YTlSn [Cmcm, #63] by ML-r2SCAN+rVV10, from the Fermi surface => average plasma frequency ω_p 4.74 eV
SrRhSi₂ [P2₁/m, #11] by ML-r2SCAN meta-GGA => plasma energy ħω_p 3.76 eV
Zn₂Fe₄Co₂B₆Ru [C2/m, #12] by ML-r2SCAN meta-GGA => plasma energy ħω_p 2.43 eV
La₆Ti₂CuSi₂Ni₃ [C2, #5] by ML-r2SCAN meta-GGA => plasma energy ħω_p 1.64 eV